{"formula": "V2Sb24O41", "sg": "P222, #16", "xc": "ML-DFT (r2SCAN)", "lattice contribution to the static dielectric constant": 38.9}
{"formula": "NbTa3Ba4F28", "sg": "Cc, #9", "case": "T = 300 K", "xc": "ML-DFT (r2SCAN)", "heat-capacity-weighted anharmonic phonon linewidth as a percentage of frequency": 7.26}